These calculated values have been blurred a little, so none is exact.

Our approximate hybrid DFT (HSE06) estimate of the binding energy Eb for (N_O-Zr_La) (q = +3) from N_O (q = +2) + Zr_La (q = +1) (positive means attraction) for the N-Zr pair (NO–ZrLa) in hexagonal La2O3 (P-3m1) (remark: the host may rearrange around N_O(+2)) is 0.4 eV.
Approximate PBE0 | the Al-Ge pair (AlY–GeY) in cubic Y2O3 (Ia-3) | binding energy Eb for (Al_Y-Ge_Y) (q = -1) from Al_Y (q = 0) + Ge_Y (q = -1) (positive means attraction) | 0.67 eV
Property: binding energy Eb for (V_O-H_i) (q = -3) from V_O (q = -2) + H_i (q = -1) (positive means attraction); system: the vacancy-H pair (V_O–H_i) in A-La2O3; approximate DFT (r2SCAN) value: about 0.1 eV.
Entry for the N-C pair (N_C–C_i) in diamond (C): approximate DFT (r2SCAN) binding energy Eb for (N_C-C_i) (q = 0) from N_C (q = 0) + C_i (q = 0) (positive means attraction) = about 5.4 eV.
For the C-Sc pair (CN–ScAl) in wurtzite AlN (remark: C_N–Sc_Al(+4) may not be converged; C_N(+4) may not be converged), the binding energy Eb for (C_N-Sc_Al) (q = +4) from C_N (q = +4) + Sc_Al (q = 0) (positive means attraction) at the approximate DFT (r2SCAN) level of theory is 0.28 eV.
With approximate hybrid DFT (HSE06), the binding energy Eb for (B_Al-V_N) (q = +1) from B_Al (q = 0) + V_N (q = +1) (positive means attraction) for the B-vacancy pair (BAl–VN) in wurtzite AlN (P63mc) (remark: B_Al–v_N can rearrange into a lower defect) is about 1.04 eV.
The binding energy Eb for (H_i-H_i) (q = +2) from H_i (q = +1) + H_i (q = +1) (positive means attraction) that approximate hybrid DFT (HSE06) assigns to the H-H pair (H_i–H_i) in h-BN (P63/mmc) (remark: H_i–H_i(+2) is lower with its parts further apart) is -0.4 eV.
Using approximate DFT (r2SCAN), we find that the binding energy Eb for (As_Ge-V_Ge) (q = -2) from As_Ge (q = +1) + V_Ge (q = -3) (positive means attraction) for the As-vacancy pair (AsGe–VGe) in tetragonal GeO2 (remark: As_Ge–v_Ge can rearrange into a lower defect; v_Ge can rearrange into a lower defect) is 1.87 eV.
If you need the binding energy Eb for (F_O-V_Zr) (q = -3) from F_O (q = +1) + V_Zr (q = -4) (positive means attraction) for the F-vacancy pair (FO–VZr) in ordered Hf0.5Zr0.5O2 (Pc, atomically ordered alloy) (remark: F_O–v_Zr can rearrange into a lower defect; v_Zr can rearrange into a lower defect), approximate hybrid DFT (HSE06) gives 1.4 eV.
Estimated binding energy Eb for (Mg_Al-Zn_Al) (q = -1) from Mg_Al (q = -1) + Zn_Al (q = 0) (positive means attraction) for the Mg-Zn pair (MgAl–ZnAl) in α-Al2O3 (R-3c) (approximate hybrid DFT (HSE06)): about 0.49 eV.
In the approximate hybrid DFT (HSE06) description of the C-Cu pair (C_O–Cu_i) in quartz (SiO2) (P3221), the binding energy Eb for (C_O-Cu_i) (q = +1) from C_O (q = 0) + Cu_i (q = +1) (positive means attraction) is 1.05 eV.
We report the approximate hybrid DFT (HSE06) binding energy Eb for (Cd_Ga-V_Ga) (q = -4) from Cd_Ga (q = -1) + V_Ga (q = -3) (positive means attraction) for the Cd-vacancy pair (CdGa–VGa) in alpha-GaN (remark: Cd_Ga–v_Ga(-4) may not be converged; Cd_Ga–v_Ga can rearrange into a lower defect) as -1.7 eV.
We report the approximate DFT (r2SCAN) binding energy Eb for (Si_Ga-V_O) (q = +1) from Si_Ga (q = +1) + V_O (q = 0) (positive means attraction) for the Si-vacancy pair (SiGa–VO) in Ga1 In1 O4 Zn1 (P2/m, atomically ordered alloy) as 0.22 eV.
For reference, the approximate PBE0 binding energy Eb for (In_Hf-Sc_Hf) (q = 0) from In_Hf (q = 0) + Sc_Hf (q = 0) (positive means attraction) for the In-Sc pair (InHf–ScHf) in baddeleyite-type HfO2 is 0.38 eV.
[approximate hybrid DFT (HSE06)] The binding energy Eb for Fermi energy at the valence band edge (positive means attraction) for the Zn-Fe pair (Zn_Si–Fe_i) in Si-I is 0.91 eV.
For the Li-Li pair (LiZn–LiZn) in wurtzite ZnO (remark: Li_Zn probably holds its hole too weakly here), the binding energy Eb for Fermi energy at mid-gap (positive means attraction) expected from approximate hybrid DFT (HSE06) is -0.5 eV.
